Surrogate-model predictions

Compound & Functional & Remark & W_sep [J/m^2] \\
\hline
Rh(110)/cubic GaN(110) & ML-estimated r2SCAN+rVV10 & this method failed a lab check: work of separation & 2.69 \\
Ca4Sb2O(001)/CeO2(111) & ML-estimated r2SCAN+rVV10 & - & 0.93 \\
NbB2(0001)/K(110) & ML-estimated r2SCAN+rVV10 & - & 1.45 \\
PdGe(111)/Au(110) & ML-estimated r2SCAN+rVV10 & - & 2.3 \\
Nb3B2(100)/Nb5B6(010) & ML-estimated r2SCAN+rVV10 & - & 5.63 \\
HfIr3(100)/AlInP2(112) [zincblende (110)] & ML-estimated r2SCAN+rVV10 & this method failed a lab check: work of separation & 4 \\
TmMg(100)/Zr(10-11) & ML-estimated r2SCAN+rVV10 & - & 2.57 \\
TiAl(001)/Zr3Al3C5(0001) & ML-estimated r2SCAN+rVV10 & - & 3.68 \\
ZrRh3(110)/Cu3Al(001) & ML-estimated r2SCAN+rVV10 & - & 3.76 \\
HfRu(110)/CuScS2(11-20) & ML-estimated r2SCAN+rVV10 & this method failed a lab check: work of separation & 2.15 \\
Ru2Si(010)/Nb3Te4(10-10) & ML-estimated r2SCAN+rVV10 & - & 2.1 \\
P-6m2 WC(11-20) on Pnma LaFeO3(110) & ML-estimated r2SCAN+rVV10 & this method failed a lab check: work of separation & 2.57 \\